crystal, method, remark, rigid work of separation [J m-2]
Ti₃Lu on top of SiO₂, ML-DFT (r2SCAN), a learned potential made the glass, 3.34